Estimated by a model fitted to DFT

ML-estimated HSE06 predicts that Cl on C's site next to F on C's site in 4H-SiC has a binding energy (attraction positive) for Cl_C(+1) + F_C(+1) → Cl_C–F_C(+2) of 1.2 eV.

ML-estimated HSE06 predicts that Cu on Mo's site next to W on Mo's site in bulk 2H-MoS2 has a binding energy in the neutral charge state of -0.07 eV.

ML-HSE06 predicts that a single Be atom replacing Zr adjacent to substitutional N on the O site in monoclinic ZrO2 has a Fermi-level-dependent binding energy at the conduction band's bottom of -0.49 eV.

ML-HSE06 predicts that C at an O site paired with Na at a Sr site in tetragonal SrTiO3 has a complex binding energy for total charge -1 of -0.02 eV.

ML-HSE06 predicts that S occupying one O site directly beside the Mo_In substitutional defect in bixbyite In2O3 has a binding energy with pair and constituents neutral of 0.27 eV.

ML-estimated HSE06 predicts that the 1NN complex of the V_O defect with the Sn-on-Mg substitution in rock-salt MgO has a pair binding energy (Sn_Mg(+2) + v_O(+2) → Sn_Mg–v_O(+4)) of -1.95 eV.

ML-predicted HSE06 predicts that the Si vacancy next to a Na_i interstitial in α-quartz SiO2 has a binding energy (positive if they attract) (v_Si(0) + Na_i(+1) → v_Si–Na_i(+1)) of 0.27 eV.

surrogate HSE06 gives a nickel interstitial neighboring a vanadium interstitial in alpha-Al2O3 (R-3c) a binding energy (positive if they attract) (Ni_i(+1) + vanadium_i(+2) → Ni_i–vanadium_i(+3)) of -0.45 eV.

surrogate HSE06 predicts that a nearest-neighbor pair of an O atom at an interstitial site and Ag in place of one Si atom in β-Si3N4 has a binding energy (positive if they attract) (Ag_Si(0) + O_i(0) → Ag_Si–O_i(0)) of 1.03 eV.

ML-predicted HSE06 gives the Mg_Ga-Si_O pair in β-Ga2O3 a E_B (neutral) of 1.95 eV.

ML-estimated HSE06 predicts that the Al_Si-Mn_i complex in silicon has a binding energy with the Fermi level at the conduction band's bottom of 0.55 eV.

estimated HSE06 gives the first-neighbour pair formed by C on the Ga sublattice and the Ga_i defect in wurtzite GaN a fixed-charge binding energy for C_Ga(+1) + Ga_i(+1) + e⁻ → C_Ga–Ga_i(+1) of 3.98 eV.

estimated HSE06 predicts that a single Zr atom replacing Ti next to Zn substituting for Ti in rutile TiO2 (P42/mnm) has a binding energy (Fermi level at the host's own trapped hole's level) of 0.08 eV.

ML-HSE06 predicts that Ga substituting for Y and Al substituting for Y on neighbouring sites in bixbyite Y2O3 has a binding energy, neutral complex from neutral partners of 0.45 eV.

estimated HSE06 predicts that the Ca_Al-Fe_i pair in wurtzite AlN has a defect-pair binding energy for Ca_Al(-1) + Fe_i(+1) → Ca_Al–Fe_i(0) of 0.91 eV.

estimated HSE06 predicts that the nearest-neighbour configuration of one Ba atom in place of a host Ga atom and a single Ga vacancy in cubic GaAs has a binding energy (positive if they attract) (Ba_Ga(-1) + v_Ga(-1) → Ba_Ga–v_Ga(-2)) of 1.08 eV.

estimated HSE06 gives the 1NN complex of a single Fe atom replacing C with the C monovacancy in diamond a binding energy (positive if they attract) (Fe_C(0) + v_C(-1) → Fe_C–v_C(-1)) of 8.52 eV.

ML-predicted HSE06 predicts that the Ca-on-La substitution with one Zr atom in place of a host Al atom as its nearest neighbour in rhombohedral perovskite LaAlO3 has a binding energy of the neutral pair of 5.34 eV.

surrogate HSE06 predicts that the Si_P-Cr_i pair in cubic InP (F-43m) has a E_B (neutral) of 1.68 eV.

surrogate HSE06 gives the Ge_Zn-In_Zn pair in zinc-blende ZnS a binding energy with pair and constituents neutral of 0.25 eV.

surrogate HSE06 predicts that a Fe interstitial beside F substituting for O in bixbyite Sc2O3 has a fixed-charge binding energy (q = +2) of -0.22 eV.

ML-estimated HSE06 gives a complex of the Co_i defect and P occupying one Hf site at nearest-neighbour separation in ferroelectric orthorhombic HfO2 a binding energy for P_Hf(+1) + Co_i(+3) → P_Hf–Co_i(+4) of 0.61 eV.

ML-HSE06 gives a nearest-neighbor pair of strontium at a boron site and a lithium atom occupying a boron site in zinc-blende BAs a binding energy for E_F pinned at the conduction band's bottom of -0.43 eV.

ML-HSE06 predicts that a Ga atom occupying a Si site paired with a N_i interstitial in SiGe, ordered as zinc blende (the real alloy is random) has a fixed-charge binding energy for Ga_Si(-1) + N_i(-1) → Ga_Si–N_i(-2) of -0.37 eV.

ML-HSE06 gives F at an interstitial site in the first coordination shell of Nb on the Si sublattice in zircon-type ZrSiO4 a pair binding energy for a Fermi level at the valence band's top of 0.05 eV.

ML-predicted HSE06 predicts that one Al atom in place of a host Ga atom as a nearest neighbour of Te occupying one P site in zinc-blende GaP (F-43m) has a fixed-charge binding energy for Al_Ga(0) + Te_P(+1) → Al_Ga–Te_P(+1) of 0.01 eV.

ML-HSE06 predicts that Cr at an interstitial site as a nearest neighbour of a single Mg atom replacing Ge in alpha-quartz GeO2 has a binding energy evaluated at mid-gap of 3.98 eV.

surrogate HSE06 gives Re on the W sublattice with one Li atom in an interstitial position as its nearest neighbour in bulk 2H-WSe2 an energy gain upon Re_W(-1) + Li_i(+1) → Re_W–Li_i(0) of 0.41 eV.

ML-estimated HSE06 gives Be at a site normally held by Si as a nearest neighbour of Na occupying one Hf site in HfSiO4 (I41/amd) a charge-conserving binding energy for Be_Si(-1) + Na_Hf(-3) → Be_Si–Na_Hf(-4) of -0.56 eV.

ML-predicted HSE06 gives the Cu_i defect directly beside the V_F defect in fluorite CaF2 a neutral-state association energy of 2.21 eV.

ML-estimated HSE06 gives one Se atom in place of a host O atom adjacent to the V_Sn defect in rutile SnO2 (P42/mnm) a binding energy (positive if they attract) (Se_O(+1) + v_Sn(0) → Se_O–v_Sn(+1)) of 5.2 eV.

ML-predicted HSE06 predicts that a nearest-neighbor pair of a K_i interstitial and a missing N atom in sinoite (Si2N2O) has a binding energy when E_F lies at the valence band's top of -0.93 eV.